# ML estimates for real and hypothetical materials

At the ML-r2SCAN+rVV10 level, C12H15NO4Re in P-1 shows a hole mass of 21.0 m_e.
According to ML-r²SCAN, BiY3O7 in P-1 has an optical dielectric constant of 4.44.
At the ML-r²SCAN level, O-doped Mo at 750 K shows a GB segregation free energy of -2.65 eV.
According to ML-r2SCAN+rVV10, a L12 Ni3Si(111)/cubic NdB6(111) junction (remark: this method failed a lab check) has a work of interfacial separation of 2.91 J/m^2.